Estimates, from a fitted model

ML-estimated total thermal conductivity [W/(m K)]:
Mo2FeNaO6: 3.40
In5Yb3S12: 1.62
Zr1.12Ir0.98Sb0.864Cd0.036: 6.8
Cs0.836Rb0.044Ag0.1InTe2: 0.404
Sb2RhS4Cl: 1.53
Bi2Mn2.91Zn0.09S2: 2.55
Si0.25Ge0.75Pb2O4: 1.11
Ba3Sr2Cd9Cr2O20: 1.38
Ni5Zn2Pr4: 11.4
CeOS2Sb: 0.91
Ce9Mg8SiAg12Sn15: 2.26
ZnSnAs1.4P0.6 (No. 122): 3.13
Zr2SnC0.9Si0.1: 25.5
ordered La3Te10.5Se1.5InGe3: 0.51
ScTmK2F8: 2.38
Y5H2Cl3O5: 3.84
Bi2ZnCs2Te5: 0.376
Ti2TbNaS6: 0.98
Cu3TaS3.9Se0.1: 3.39
SrFBaBiS3: 0.78
Ba0.96Sr0.04MgPF: 2.74
Fe0.4Ni1.6P2S6: 4.16
VO3: 4.29
LaTbO3 (No. 62): 2.17